Surrogate-model predictions

When NaCl(100) on top of Pr2O2Se(01-11) is calculated with ML-r²SCAN+rVV10, the ideal work of separation (W_sep) is 0.5 J/m^2.

When Ca(111)/fluorite-structured BaF2(111) is calculated with ML-r²SCAN+rVV10 (remark: this method failed a lab check: a work of adhesion's change between two substrates), the separation work is 0.5 J/m^2.

When ScAs(100) on top of HfB2(11-20) is calculated with ML-r²SCAN+rVV10, the ideal work of separation (W_sep) is 2.3 J/m^2.

When MgSe2(100) on top of CdTe(100) is calculated with ML-r²SCAN+rVV10, the ideal work of separation (W_sep) is 0.6 J/m^2.

When P6/mmm SrAg5(11-21) on R-3m Y2C(10-14) is calculated with ML-r²SCAN+rVV10, the ideal work of separation (W_sep) is 1.8 J/m^2.

We ran ML-r²SCAN+rVV10 on SrAg5(0001) on top of LaPd3(111) and found that its ideal work of separation (W_sep) is 2.2 J/m^2.

When hexagonal La(0001) on top of MgTiO3(0001) is calculated with ML-r²SCAN+rVV10 (remark: this method failed a lab check: work of separation), the ideal work of separation (W_sep) is 1.7 J/m^2.

When NiMnSb(100) on top of Zn(0001) is calculated with ML-r²SCAN+rVV10, the ideal work of separation (W_sep) is 2.3 J/m^2.